Machine-learning estimates, not calculations

ML-predicted r2SCAN+rVV10 run on Pbcn V2C(110) on Fm-3m Au(100) finished: work of separation = 4.17 J/m²
ML-predicted r2SCAN+rVV10 run on ThN(111)/NdAlO3(10-11) stack (remark: this method failed a lab check: work of separation) finished: work of separation = 1.82 J/m²
ML-predicted r2SCAN+rVV10 run on MoN(11-20)/BiGaO3(010) stack (remark: this method failed a lab check: work of separation) finished: work of separation = 1.47 J/m²
ML-predicted r2SCAN+rVV10 run on MnF2(101)/AgScSe2(10-12) stack finished: work of separation = 0.76 J/m²
ML-predicted r2SCAN+rVV10 run on BiCuS2(001)/hexagonal GaN(10-10) stack finished: work of separation = 0.81 J/m²
ML-predicted r2SCAN+rVV10 run on Pnma Pt3Ge2(100) on I4/mcm Ta5Si3(110) finished: work of separation = 4.42 J/m²
ML-predicted r2SCAN+rVV10 run on SrNbO3(010)/LaSF(001) stack (remark: this method failed a lab check: work of separation) finished: work of separation = 1.58 J/m²
ML-predicted r2SCAN+rVV10 run on MoN(11-20)/monoclinic MoO2(10-1) stack finished: work of separation = 3 J/m²
ML-predicted r2SCAN+rVV10 run on Mg2Ge(111)/Ga4GeO8(20-1) stack finished: work of separation = 0.99 J/m²
ML-predicted r2SCAN+rVV10 run on Bi4Se3(0001)/TiS2(0001) stack (remark: this method failed a lab check: work of separation) finished: work of separation = 0.43 J/m²
ML-predicted r2SCAN+rVV10 run on Cu3Au(111)/IrO2(100) interface (remark: this method has passed no lab check, and failed one on pairs that react) finished: work of separation = 2.28 J/m²
ML-predicted r2SCAN+rVV10 run on LaRu2(110)/Co2MnGa(110) stack finished: work of separation = 3.92 J/m²
ML-predicted r2SCAN+rVV10 run on PtSi(011)/LaGa2(0001) stack finished: work of separation = 2.74 J/m²
ML-predicted r2SCAN+rVV10 run on Ir3Si4(100)/Dy(0001) stack finished: work of separation = 3.74 J/m²
ML-predicted r2SCAN+rVV10 run on Pa-3 CuS2(100) on P4/nmm ZrS(001) finished: work of separation = 0.81 J/m²
ML-predicted r2SCAN+rVV10 run on Pd(100)/MgO2H2(0001) stack (remark: this method failed a lab check: work of separation) finished: work of separation = 0.6 J/m²